{"formula": "PtTe/single-layer PdS₂", "xc": "ML-r2SCAN+rVV10 with HSE06 band edges", "remark": "this method failed a lab check", "Schottky barrier to the conduction band [eV]": 0.83}
{"formula": "Rh(100)/single-layer GeSe", "xc": "ML-r2SCAN+rVV10 with HSE06 band edges", "remark": "this method failed a lab check", "Schottky barrier to the conduction band [eV]": 0.64}
{"formula": "monolayer SnO on HfSiS", "xc": "ML-r2SCAN+rVV10 with HSE06 band edges", "remark": "this method failed a lab check", "Schottky barrier to the conduction band [eV]": 2.50}
{"formula": "monolayer phosphorene on Ni(111)", "xc": "ML-r2SCAN+rVV10 with HSE06 band edges", "remark": "this method failed a lab check", "Schottky barrier to the conduction band [eV]": 0.57}
{"formula": "TiC(100)/single-layer Sb₂Te₃", "xc": "ML-r2SCAN+rVV10 with HSE06 band edges", "remark": "this method failed a lab check", "Schottky barrier to the conduction band [eV]": 0.01}
{"formula": "monolayer PdSe2 on RuO2(110)", "xc": "ML-r2SCAN+rVV10 with HSE06 band edges", "remark": "this method failed a lab check", "Schottky barrier to the conduction band [eV]": 1.33}
{"formula": "monolayer PtSe2 on MoSi2(110)", "xc": "ML-r2SCAN+rVV10 with HSE06 band edges", "remark": "this method failed a lab check", "Schottky barrier to the conduction band [eV]": 0.85}
{"formula": "Mo(100)/single-layer WSSe (Se side down)", "xc": "ML-r2SCAN+rVV10 with HSE06 band edges", "remark": "this method failed a lab check", "Schottky barrier to the conduction band [eV]": 0.78}